Estimates, from a fitted model

# ML-estimated bandgap [eV]; ML-estimated Vickers hardness [GPa]; ML-estimated formation enthalpy [eV/atom]
Cs<sub>2</sub>AgBiBr<sub>5.5</sub>I<sub>0.5</sub> | 2.21 0.73 -1.23
Ag<sub>2</sub>AsHO<sub>4</sub> | 2.60 2.3 -0.93
monoclinic Ge<sub>0.05</sub>As<sub>1.95</sub>Se<sub>3</sub> [C2/m] | 1.46 1.2 -0.15
Ni<sub>0.92</sub>Cu<sub>0.08</sub>Pt<sub>3</sub>O<sub>6</sub> | 1.00 11 -0.73
Gd<sub>3</sub>S<sub>2</sub>NO<sub>11</sub> | 5.55 4.3 -2.62
KNdO<sub>2</sub> | 5.07 3.8 -2.93
Ca<sub>0.02</sub>Gd<sub>0.98</sub>H<sub>3</sub> | 2.61 5.3 -0.61
ScAs<sub>2</sub>H<sub>5</sub>Se<sub>7</sub> | 1.84 1.2 -0.37
AlSnAsS | 1.14 2.3 -0.61
rhombohedral Li<sub>3</sub>Au<sub>0.95</sub>Se<sub>0.05</sub>Te<sub>2</sub> [R-3c] | 1.40 1.4 -0.85
Sc<sub>4</sub>SnHgPb<sub>3</sub>S<sub>12</sub> | 1.53 1.8 -1.27
Cs<sub>2</sub>InAgI<sub>6</sub> | 1.68 0.9 -1.06
B<sub>3</sub>TaO<sub>7</sub> | 4.95 12 -2.79
Be<sub>0.74</sub>Zn<sub>0.26</sub>Se | 3.84 3.9 -0.91
SrSe<sub>0.9</sub>O<sub>0.1</sub> | 3.68 1.9 -2.35
Sr<sub>0.03</sub>Ba<sub>0.97</sub>YSi<sub>4</sub>N<sub>7</sub> | 4.87 17 -1.48